Surrogate-model predictions for real and hypothetical materials.

According to ML-r²SCAN, monoclinic Ag₂As₂BeCs₂Na₂P₃ (space group C2/m) (absolute temperature 300 K) has a κ$_{lat}$ without phonon-isotope scattering of 0.9 W m⁻¹ K⁻¹.

At the ML-r2SCAN with HSE06's shift level, a-Ta₁₆.₇Si₈.₅Ba₃.₂Ti₃.₂O₆₈.₄ (remark: a learned potential made the glass; this method failed a lab check) shows a predicted Tauc gap of 4.6 eV.

According to ML-r2SCAN+rVV10, CuAu(101) in contact with B-terminated CuAl2-type Mo$_{2}$B(001) (remark: this method failed a lab check) has an ideal work of separation of 3.0 J/m^2.

According to ML-r²SCAN, a Cr$_{3}$Re electrode on amorphous Al$_{2}$O$_{3}$ (remark: a learned potential made the glass) has an unrelaxed work of separation of 2.5 J/m^2.

According to ML-HSE, amorphous Si$_{0.62}$Sr$_{0.3}$Ti$_{0.08}$O$_{1.7}$ (remark: a learned potential made the glass) has a predicted E$_{g}$ (with band tails) of 4.7 eV.

According to ML-r²SCAN, a (10$\bar{1}$0) slab of V$_{3}$Bi$_{3}$Rh$_{6}$O$_{22}$ (vanadium bismuth rhodium oxide) (space group P6/mmm) has an E$_{vac}$ − E$_{F}$ of 5.5 eV.

At the ML-r²SCAN level, Co on top of N-terminated diamond(100) shows a specific interfacial energy of 4.2 J/m^2.

According to ML-r2SCAN+rVV10, Rb2LiAgSeS (space group P4/mnc) has a bulk modulus B of 26 GPa.

At the ML-r2SCAN+rVV10 with HSE06 band edges level, Cu$_{2}$HgGeS$_{4}$(001) with a Bi$_{4}$Se$_{3}$(0001) overlayer (remark: this method failed a lab check) shows an E$_{c}$ − E$_{F}$ at the interface of 0.3 eV.

According to ML-r2SCAN+U, ZrMo2O7 (space group P21/c) (remark: without LO-TO splitting) has a highest-frequency Γ mode without LO–TO splitting of 872 cm^-1.

At the ML-r2SCAN with HSE06's shift level, amorphous Hf$_{0.75}$Ti$_{0.25}$O$_{2}$ (remark: a learned potential made the glass; this method failed a lab check) shows a predicted Tauc gap of 4.3 eV.

According to ML-r²SCAN, Zn and Ni on each other's sites in NiZnAs (space group P-42m) (charge: 0) has a site-exchange energy for two neighboring atoms of 1.0 eV.

At the ML-r²SCAN level, Be$_{2}$(BO$_{3}$)Br (space group R$\bar{3}$c) shows a heat of formation of -2.5 eV atom⁻¹.

At the ML-r²SCAN level, a single aluminum impurity atom in Au shows a ΔH$_{sol}$ (elemental solute reference) of -0.8 eV.

According to ML-r²SCAN, ZnSb2O6 (space group P42/mnm) has a κ$_{L}$ (avg., isotopically pure, 300 K, r2SCAN-BTE) of 20 W m⁻¹ K⁻¹.

According to ML-r²SCAN, BePd on CdS(0001) has a specific interfacial energy of 0.5 J/m^2.